B2SeTe2 (I41md)
functional: ML-r²SCAN
ε_ion: 0.58

trigonal BaCd2CaSe4 (#147)
functional: ML-r²SCAN and r²SCAN+rVV10
ε_ion: 7.2

tetragonal Sr2Zn3Sb2O2 (#139)
functional: ML-r²SCAN
ε_ion: 15.1

AgAlSiSe4 (I-4)
functional: ML-r²SCAN and r²SCAN+rVV10
ε_ion: 2.15

monoclinic Ca2Cu(OH)6 (#14)
functional: ML-r²SCAN+U and HSE06
ε_ion: 7.1

trigonal InGaNiF6 (#149)
functional: ML-r²SCAN+U and HSE06
ε_ion: 8.1

monoclinic SrCaTlSbO6 (#7)
functional: ML-r²SCAN
ε_ion: 11.9

cubic Zn2GeO4 (#227)
functional: ML-r²SCAN
ε_ion: 7.7